Q: What does ML-r2SCAN give for MgPIn5 (space group P4/mmm)?
A: The resistivity times mean free path is 12.3 ×10⁻¹⁶ Ω m².

Task: estimate the ML-r2SCAN result for Ag2 As2 Tl1 (space group I4/mmm, no. 139).
Answer: resistivity times mean free path 20.5 ×10⁻¹⁶ Ω m²

Task: estimate the ML-r2SCAN result for Sr3Zr2Ni2 (space group C2/m).
Answer: resistivity times mean free path 31.6 ×10⁻¹⁶ Ω m²

Task: estimate the ML-r2SCAN+rVV10 result for Cu2 Hg1 Zn2 (space group I4/mmm, no. 139).
Answer: resistivity times mean free path 9.2 ×10⁻¹⁶ Ω m²

Q: What does ML-r2SCAN give for Ca3 Mn2 Ti3 (space group Immm, no. 71)?
A: The resistivity times mean free path is 27.2 ×10⁻¹⁶ Ω m².

Task: estimate the ML-r2SCAN+rVV10 result for Ba14 Bi21 Sb1 Sc7 (space group Pmm2, no. 25).
Answer: resistivity times mean free path 70 ×10⁻¹⁶ Ω m²

Task: estimate the ML-r2SCAN+U result for Ba1 La1 Mn1 O4 (space group I4mm, no. 107).
Answer: resistivity times mean free path 67 ×10⁻¹⁶ Ω m²

Q: What does ML-r2SCAN give for Ag3 Ba2 Ge1 Ti4 (space group P-4m2, no. 115)?
A: The resistivity times mean free path is 37.2 ×10⁻¹⁶ Ω m².

Task: estimate the ML-r2SCAN result for Au1 O2 Si4 (space group R-3m, no. 166).
Answer: resistivity times mean free path 30.4 ×10⁻¹⁶ Ω m²

Q: What does ML-r2SCAN give for Al2 Ga2 Ta1 (space group P4/mbm, no. 127)?
A: The resistivity times mean free path is 15.7 ×10⁻¹⁶ Ω m².

Q: What does ML-r2SCAN give for In2 Ru5 W1 Zr2 (space group P4/mbm, no. 127)?
A: The resistivity times mean free path is 47.0 ×10⁻¹⁶ Ω m².

Q: What does ML-r2SCAN give for Y2TiPt2Ga3 (space group Amm2)?
A: The resistivity times mean free path is 20.3 ×10⁻¹⁶ Ω m².